Estimated by a model fitted to DFT

Ni₃Ge(110)/hexagonal GaN(112̄0) by surrogate r²SCAN+rVV10 (remark: this method failed a lab check: work of separation) -> ideal work of separation (W_sep) 2.63 J/m^2
Pb₂ZrTiO₆(100) [perovskite (110)]/NaCl(100) by surrogate r²SCAN+rVV10 -> ideal work of separation (W_sep) 0.57 J/m^2
Ir(001) on CaCO3(10−14) (calcite structure) by surrogate r²SCAN+rVV10 (remark: this method failed a lab check: a work of adhesion's change between two substrates) -> separation work 0.9 J/m^2
Nb(110) in contact with Ni₂Si(100) by surrogate r²SCAN+rVV10 (remark: this method has passed no lab check, and failed one on pairs that react) -> separation work 4.15 J/m^2